Estimates, from a fitted model

Columns: ML-estimated band gap [electronvolts]; ML-estimated Debye temperature Θ_D [K]; ML-estimated thermal conductivity k [W m⁻¹ K⁻¹]; ML-estimated shear modulus [GPa]; ML-estimated formation enthalpy [eV/atom]
GeSe₄Zn₂ | 2.11 251 2.66 24.8 -0.64
Sb₀.₉₂Sm₀.₀₈F₃ | 5.13 211 0.82 12.5 -2.5
BaHCBrO₃ | 5.94 249 1.37 16.0 -2.0
AgCs₂FeS₄ | 1.40 174 1.00 9.8 -0.9
Ca2TaN3 | 2.73 392 4.85 55 -1.4
Cu2ZnSn0.73Si0.27S4 [I-4] | 1.74 318 2.94 31.6 -0.62
CrO₆Sb₂ | 1.97 519 9.4 90 -1.8
Ag4CuI6 | 2.59 105 0.250 6.2 -0.34
tetragonal CuOPrTe [P4/nmm] | 2.30 235 2.18 30.7 -2.0
Cs2SnP2S6 | 2.78 157 0.66 8.2 -0.8
Ga₅KS₁₂Zn₄ | 3.20 292 2.26 24.0 -1.0
AgYSi₀.₉₅Ge₀.₀₅S₄ | 3.08 280 1.02 24.4 -1.3
Co₂I₂LaO₉ | 2.86 307 1.47 31.6 -1.4
CsP₂SbSe₆ | 2.10 148 0.63 8.7 -0.46
BAs₀.₉P₀.₁O₄ | 6.01 519 15.9 48.4 -2.0
AsFeO₇Sr₃ | 2.52 396 2.07 43.9 -2.6
SSeSi | 2.61 187 4.56 8.4 -0.72
tetragonal CaMn₀.₉₇Fe₀.₀₃Si [P4/nmm] | 0.57 388 5.4 40.7 -0.47
K₈N₉Ta₃Zn₂ | 2.39 273 1.68 21.8 -0.67
Ba₂AgSi₁.₂P₁.₈ | 0.91 261 1.31 29.3 -0.8
Ag₀.₈Na₀.₂PO₃ | 4.03 336 1.12 21.9 -2.0
Lu₀.₁Sc₀.₉FeO₃ | 2.02 587 6.0 84 -2.8
Sr₀.₅Ba₁.₅ZnSi₂S₇ | 3.92 277 0.93 20.8 -1.5
Ag₃Ga₃SiTe₈ | 1.25 173 0.66 16.0 -0.31
AgCrMnO₄ | 1.42 363 1.83 38.4 -1.7
AgHgBiS3 | 1.41 156 0.368 15.3 -0.25
K₀.₉₉Rb₀.₀₁H | 5.17 300 4.82 10.3 -0.30
Al₁₂BaO₁₉ | 7.40 760 6.9 104 -3.5
CsLa₀.₉₂Ca₀.₀₈C₂O₆ | 6.10 296 1.42 20.7 -2.4
Ca8Au5O15F | 2.46 348 2.21 46.5 -2.1
Cu₀.₂₄₃Ca₀.₂₀₇Ag₀.₅BTe₂ | 1.35 188 1.63 17.8 -0.13
AlGa₀.₉₆Si₀.₀₄In₂P₄ | 2.20 367 8.4 40.5 -0.48